ML estimates for materials that may not exist (not simulated directly):

Calculations on V_{Ir}^× in Ti3Ni4Ir4C3 (I4/mmm) (Ir-rich conditions) with ML-DFT-r2SCAN yield a formation energy E_f of 1.39 eV.
Calculations on V_{O}^× in Ba3Cu2Sc2O5S2 (I4/mmm) (O-rich conditions) with ML-DFT-r2SCAN yield a formation energy E_f of 6.19 eV.
Calculations on V_{Te}^× in BaTl2Te4 (Fddd) (Te-rich conditions) with ML-r2SCAN+rVV10 yield a formation energy E_f of 1.12 eV.
Calculations on V_{S}^× in In2GeS (R-3m) (S-rich conditions) with ML-r2SCAN+rVV10 yield a formation energy E_f of 2.53 eV.
With ML-DFT-r2SCAN, we obtain for V_{O}^× in Mg6MoO8 (Fm-3m) (O-rich conditions) a formation energy E_f of 5.93 eV.
With ML-DFT-r2SCAN, we obtain for V_{S}^× in orthorhombic silver gallium sulfide (S-rich conditions) a formation energy E_f of 2.49 eV.
With ML-DFT-r2SCAN, we obtain for V_{Ir}^× in Ir2Ga (Pnma) (Ir-rich conditions) a formation energy E_f of 0.60 eV.
Calculations on a neutral Ca vacancy in CaZnSi2O6 (C2/c) (Ca-rich) with ML-DFT-r2SCAN yield a formation energy E_f of 10.62 eV.
With ML-DFT-r2SCAN, we obtain for V_{Nb}^× in Nb6Te4S8O39 (Aea2) (Nb-rich conditions) a formation energy E_f of 13.72 eV.
Calculations on V_{O}^× in Li2CaTeO4 (Pc) (O-rich conditions) with ML-DFT-HSE06 yield a formation energy E_f of 3.31 eV.
Calculations on a neutral O vacancy in YInO2 (R-3m) (O-rich) with ML-r2SCAN+rVV10 yield a formation energy E_f of 5.64 eV.
With ML-DFT-r2SCAN, we obtain for V_{Nb}^× in SrNb2S6 (P-1) (Nb-rich conditions) a formation energy E_f of 5.35 eV.
With ML-DFT-r2SCAN, we obtain for V_{Pt}^× in BiPtInO6 (Pm) (Pt-rich conditions) a formation energy E_f of 6.60 eV.
With ML-DFT-r2SCAN, we obtain for V_{Te}^× in ordered Mg0.5Cd0.5Te0.75S0.25 (C2) (Te-rich conditions) a formation energy E_f of 2.94 eV.
With ML-DFT-r2SCAN, we obtain for a neutral Pt vacancy in MnPt4Zn5 (P2/m) (Pt-rich) a formation energy E_f of 1.41 eV.
With ML-r2SCAN+rVV10, we obtain for a neutral Mn vacancy in Ca2MnAs2 (Cmc21) (Mn-rich) a formation energy E_f of 2.06 eV.
With ML-DFT-r2SCAN, we obtain for a neutral Ta vacancy in Eu8Y4Ta6In10C5 (R-3m) (Ta-rich) a formation energy E_f of 3.13 eV.
Calculations on V_{Ta}^× in Ta6FeB3Os2 (P-3m1) (Ta-rich conditions) with ML-DFT-r2SCAN yield a formation energy E_f of 3.26 eV.
Calculations on V_{S}^× in Sr7Cd4As4S5 (R-3m) (S-rich conditions) with ML-r2SCAN+rVV10 yield a formation energy E_f of 5.46 eV.
Calculations on a neutral O vacancy in GaVO4 (I41/amd) (O-rich) with ML-DFT-r2SCAN yield a formation energy E_f of 4.45 eV.
With ML-DFT-r2SCAN, we obtain for V_{Ta}^× in TaMn2B4 (Immm) (Ta-rich conditions) a formation energy E_f of 3.20 eV.
With ML-DFT-r2SCAN, we obtain for V_{Al}^× in HgZn2Al3 (P6_3/mmc) (Al-rich conditions) a formation energy E_f of 0.09 eV.
Calculations on V_{N}^× in Tm3SnN (Pnma) (N-rich conditions) with ML-DFT-r2SCAN yield a formation energy E_f of 4.53 eV.
With ML-DFT-HSE06, we obtain for V_{S}^× in CsAgS (P4/nmm) (S-rich conditions) a formation energy E_f of 2.51 eV.
With ML-DFT-r2SCAN, we obtain for V_{Nd}^× in fergusonite-type neodymium tantalate (Nd-rich conditions) a formation energy E_f of 14.65 eV.
Calculations on a neutral Mo vacancy in Gd6MoO12 (R-3) (Mo-rich) with ML-DFT-r2SCAN yield a formation energy E_f of 14.68 eV.
Calculations on a neutral Ta vacancy in Ba3Al3TaSi2O14 (P321) (Ta-rich) with ML-DFT-r2SCAN yield a formation energy E_f of 16.49 eV.
Calculations on a neutral Ga vacancy in GaAl3N4 (Fdd2) (Ga-rich) with ML-DFT-r2SCAN yield a formation energy E_f of 7.42 eV.
With ML-r2SCAN+rVV10, we obtain for a neutral V vacancy in ZrVS4 (C2/m) (V-rich) a formation energy E_f of 4.97 eV.
With ML-r2SCAN+rVV10, we obtain for V_{Li}^× in Li2PbSeS2 (Cmc2_1) (Li-rich conditions) a formation energy E_f of 3.34 eV.
With ML-r2SCAN+rVV10, we obtain for V_{Te}^× in NaAgTe (P4/nmm) (Te-rich conditions) a formation energy E_f of 2.22 eV.
Calculations on V_{O}^× in GaFe2O6 (P-3m1) (O-rich conditions) with ML-DFT-r2SCAN yield a formation energy E_f of 0.28 eV.